Pd(001)–N-terminated ε-Fe2N-type Ta2N(11−21) interface | ML-r²SCAN+rVV10 (remark: this method failed a lab check) | contact angle 56 degrees
Na(110)–trigonal boria-type B2O3(01−11) interface | ML-r²SCAN+rVV10 (remark: this method failed a lab check) | contact angle 73 degrees
Pd(111)–Zr-terminated 211 MAX-type Zr2SnC(0001) interface | ML-r²SCAN+rVV10 (remark: this method failed a lab check) | contact angle 0 degrees
Pb(111)–lithium niobate-type LiTaO3(10−10) interface | ML-r²SCAN+rVV10 (remark: this method failed a lab check) | contact angle 102 degrees
Bi(0001) on MgAl2O4(001) (spinel structure) | ML-r²SCAN+rVV10 (remark: this method failed a lab check) | contact angle 89 degrees
Fe(110) on ZnO(10−10) (wurtzite structure) | ML-r²SCAN+rVV10 (remark: this method failed a lab check) | contact angle 103 degrees
CuAu(101) on BaO-ended BaZrO3(001) (cubic perovskite structure) | ML-r²SCAN+rVV10 (remark: this method failed a lab check) | contact angle 115 degrees
Rh(001)–Si-terminated FeSi-type CoSi(111) interface | ML-r²SCAN+rVV10 (remark: this method failed a lab check) | contact angle 58 degrees
Ta(110)–SiC(10−10) (4H type) interface | ML-r²SCAN+rVV10 (remark: this method failed a lab check) | contact angle 60 degrees
Ni(001)–ThH2-type Pt2Si(100) interface | ML-r²SCAN+rVV10 (remark: this method failed a lab check) | contact angle 72 degrees
Sn(100)–Sn-terminated 211 MAX-type Zr2SnC(0001) interface | ML-r²SCAN+rVV10 (remark: this method failed a lab check) | contact angle 0 degrees
RuAl(110)–delafossite-type CuAlO2(01−12) interface | ML-r²SCAN+rVV10 (remark: this method failed a lab check) | contact angle 115 degrees
Li(110)–tungsten carbide-type MoC(10−10) interface | ML-r²SCAN+rVV10 (remark: this method failed a lab check) | contact angle 0 degrees
TiN(001)–calcium hexaboride-type YB6(111) interface | ML-r²SCAN+rVV10 (remark: this method failed a lab check) | contact angle 102 degrees
Be(0001)–Mg-terminated cubic perovskite-type KMgF3(001) interface | ML-r²SCAN+rVV10 (remark: this method failed a lab check) | contact angle 145 degrees
Li(110)–molybdenum disilicide-type WSi2(101) interface | ML-r²SCAN+rVV10 (remark: this method failed a lab check) | contact angle 0 degrees
AgMg(110)–MgB-terminated aluminium diboride-type MgB2(10−14) interface | ML-r²SCAN+rVV10 (remark: this method failed a lab check) | contact angle 55 degrees
Ta(110)–Al-terminated 211 MAX-type V2AlC(0001) interface | ML-r²SCAN+rVV10 (remark: this method failed a lab check) | contact angle 61 degrees
Pb(111) on SrF2(110) (fluorite structure) | ML-r²SCAN+rVV10 (remark: this method failed a lab check) | contact angle 108 degrees
Fe(110)–monoclinic tungsten trioxide-type WO3(−101) interface | ML-r²SCAN+rVV10 (remark: this method failed a lab check) | contact angle 121 degrees
Sb(0001) on SrF2(110) (fluorite structure) | ML-r²SCAN+rVV10 (remark: this method failed a lab check) | contact angle 106 degrees
Ru(0001)–TaN-terminated ε-Fe2N-type Ta2N(−12−11) interface | ML-r²SCAN+rVV10 (remark: this method failed a lab check) | contact angle 58 degrees
CuAu(101)–zircon-type YVO4(100) interface | ML-r²SCAN+rVV10 (remark: this method failed a lab check) | contact angle 122 degrees
Ag(001)–wolframite-type InTaO4(010) interface | ML-r²SCAN+rVV10 (remark: this method failed a lab check) | contact angle 101 degrees
Ag(001) on Mo-ended MoC(0001) (tungsten carbide structure) | ML-r²SCAN+rVV10 (remark: this method failed a lab check) | contact angle 1 degrees
Pb(001)–Al-terminated 312 MAX-type Ti3AlC2(0001) interface | ML-r²SCAN+rVV10 (remark: this method failed a lab check) | contact angle 0 degrees
Ru(0001) on S-ended Ti2SC(0001) (211 MAX structure) | ML-r²SCAN+rVV10 (remark: this method failed a lab check) | contact angle 100 degrees
CuPd(110) on Ti-ended Ti5Si3(0001) (Mn5Si3 structure) | ML-r²SCAN+rVV10 (remark: this method failed a lab check) | contact angle 13 degrees
Pb(001)–orthorhombic perovskite-type NaTaO3(120) interface | ML-r²SCAN+rVV10 (remark: this method failed a lab check) | contact angle 112 degrees
Au(111)–B-type pentoxide-type Nb2O5(111) interface | ML-r²SCAN+rVV10 (remark: this method failed a lab check) | contact angle 124 degrees
Sr(111)–Fe2P-type Pd2Si(10−11) interface | ML-r²SCAN+rVV10 (remark: this method failed a lab check) | contact angle 0 degrees
Bi(0001) on CaWO4(001) (scheelite structure) | ML-r²SCAN+rVV10 (remark: this method failed a lab check) | contact angle 95 degrees